Estimated by a model fitted to DFT

crystal	functional	remark	ideal work of separation [J/m²]
P213 PtAl(110) on a P41212 TeO2(110) substrate	surrogate r2SCAN+rVV10	this method failed a lab check: work of separation	1.48
P-6m2 ZrTe(11-20) on a P42/mnm SnO2(110) substrate	surrogate r2SCAN+rVV10	this method failed a lab check: work of separation	2.07
P63mc CdBr2(0001) [4H polytype] on a Fm-3m Li2Te(111) substrate	surrogate r2SCAN+rVV10	-	0.23
Pm-3m FeRh(110) on a P3221 SiO2(10-10) substrate	surrogate r2SCAN+rVV10	this method failed a lab check: work of separation	2.62
Im-3m Fe(100) on an Im-3m V(100) substrate	surrogate r2SCAN+rVV10	-	6.3
Fm-3m TiC(100) on an I4/m Ba2CaWO6(001) substrate	surrogate r2SCAN+rVV10	this method failed a lab check: work of separation	1.99
Im-3m Nb(110) on an I4/mcm Ir3Si(101) substrate	surrogate r2SCAN+rVV10	-	5.66
Cmcm CaAg(001) on a Cmcm TiSi2(021) substrate	surrogate r2SCAN+rVV10	-	1.99
P-3m1 La2O2Se(01-11) on a Fm-3m Na2S(111) substrate	surrogate r2SCAN+rVV10	-	0.36
Pna21 BiInO3(010) on a R-3m RbNdSe2(10-14) substrate	surrogate r2SCAN+rVV10	-	0.8
R-3m RbLaSe2(0001) on an I4/mmm Dy2O2Te(103) substrate	surrogate r2SCAN+rVV10	-	0.26
Cmcm NiB(010) on Pa-3 CuS2(100)	surrogate r2SCAN+rVV10	-	1.17
C2/m Ni3Sn4(100) on P-6m2 WN(10-12)	surrogate r2SCAN+rVV10	-	3.44
C2/c Ta6S(10-1) on Pm-3m HoHg(110)	surrogate r2SCAN+rVV10	-	2.71
P-31m SrSb2O6(10-12) on a R-3c LaAlO3(01-12) substrate	surrogate r2SCAN+rVV10	-	2.09
Fm-3m ZrC(100) on a Pnma Sb2Se3(100) substrate	surrogate r2SCAN+rVV10	this method failed a lab check: work of separation	0.59